AlGaAs (Al fraction 0.375)/GaAsP (P fraction 0.25), pseudomorphic on GaAs(110) by ML-HSE06 + SOC (remark: this method failed a lab check) -> conduction band offset ΔEc (positive if lower in the first layer) -0.22 eV
NdAu2Ge2 [I4/mmm] by ML-DFT-r2SCAN -> unscreened plasma frequency 5.00 eV
Fe17Co12 [I-43m], neutral vacant cobalt site (VCo), Co-rich by ML-DFT-r2SCAN -> defect formation energy 1.74 eV
Ba4Y4Mg7Pt [P4/mmm] by ML-DFT-r2SCAN -> ΔEf -0.18 eV per atom
Cu4WO5 [Cm], (31-3) surface, from the bulk band edges by ML-DFT-r2SCAN -> ionization energy 5.15 eV
Cd4InGaAs2S4 [Cm], (11-1) surface by ML-r²SCAN+rVV10 -> ionization energy 5.72 eV
Pb2FeHfO6 [Fm-3m] by ML-r²SCAN+U -> predicted band gap 1.46 eV
VNi3Rh [Cm], vanadium–rhodium anti-site defect pair, charge: 0 by ML-DFT-r2SCAN -> energy cost of swapping two nearby atoms 0.16 eV
ordered Ta0.2Nb0.8Rh [P4/mmm] by ML-DFT-r2SCAN -> predicted band gap 0.00 eV
Fe5AlSi4 [R-3m] by ML-DFT-r2SCAN -> electron-phonon resistivity at 300 K 8.1 μΩ-cm
Li3Ni4CrO8 [P3] by ML-r²SCAN+U -> unscreened plasma frequency 0.95 eV
LiBiSe2 [P41212], (101) surface by ML-r²SCAN+rVV10 -> specific surface energy 0.39 J m⁻²
Li3Ag3Ge [P63/m], (12-30) surface by ML-r²SCAN+rVV10 -> work function Φ 3.66 eV
K2SnTe4 [P21/m] by ML-r²SCAN+rVV10 -> average lattice thermal conductivity κL at 300 K without isotope scattering (Boltzmann transport equation, r2SCAN) 0.40 W/mK
amorphous Ta37H63 at 2.086 g/cm³ by ML-r²SCAN+rVV10 (remark: a learned potential made the glass) -> elastic modulus (E) 171 GPa
W2SeO3 [P-6m2] by ML-r²SCAN+rVV10 -> orientation-averaged linear expansion coefficient α(300 K) 5.8 ppm/K
Sr0.5Pb0.5HfO3/KTa0.75Nb0.25O3, pseudomorphic on SrHfO3(001) by an ML model of a dielectric-dependent hybrid + SOC (remark: this method failed a lab check) -> valence band offset ΔEv (positive if lower in the second layer) 0.67 eV
AcLa2Te2SeCl3 [Pnma] by ML-r²SCAN+rVV10 -> effective hole mass 0.76 mₑ
WRu3Ga2 [P4/mmm] by ML-DFT-r2SCAN -> predicted band gap 0.00 eV
OS [P1] by ML-r²SCAN+rVV10 -> average lattice thermal conductivity κL at 300 K without isotope scattering (Boltzmann transport equation, r2SCAN) 2.05 W/mK
lead sulfide (100) grown on lithium fluoride (100) by ML-r²SCAN+rVV10 (remark: this method failed a lab check) -> separation work 0.31 J m⁻²
Mg14GaSb [Amm2], magnesium–gallium anti-site defect pair, charge: 0 by ML-DFT-r2SCAN -> energy cost of swapping two nearby atoms 0.11 eV
Li2BaCaH6 [Fm-3m] by ML-DFT-r2SCAN -> CBM effective mass 0.45 mₑ
bismuth telluride (0001)/neodymium orthoborate (101) interface by ML-r²SCAN+rVV10 with HSE06 band edges (remark: 4f levels left out) -> valence band offset ΔEv (positive if lower in the substrate) 1.40 eV
Zr [P63/mmc], dilute Al dopant by ML-DFT-r2SCAN -> enthalpy of dissolution of the solute from its elemental form -0.83 eV
lead titanate/K0.5Na0.5Ta0.5Nb0.5O3, pseudomorphic on KTa0.5Nb0.5O3(001) by an ML model of a dielectric-dependent hybrid + SOC (remark: this method failed a lab check) -> conduction band offset ΔEc (positive if lower in the first layer) -0.08 eV
La3NpP2N8 [P-3m1] by ML-DFT-r2SCAN -> predicted band gap 0.54 eV
Ni7Pd3 [C2/m], (100) surface by ML-DFT-r2SCAN -> specific surface energy 2.01 J m⁻²
Na4Cu6Mg2As4Se13 [I-42m], (110) surface by ML-DFT-r2SCAN -> ionization energy 4.86 eV
CaHf(SO4)3 [R3c] by ML-DFT-r2SCAN -> incompressibility 54 GPa
RbErO2(0001)/yttrium disilicate (110) interface by ML-r²SCAN+rVV10 with HSE06 band edges (remark: 4f levels left out) -> valence band offset ΔEv (positive if lower in the substrate) 4.80 eV
LaCoMo2O8 [P41] by ML-r²SCAN+U -> incompressibility 84 GPa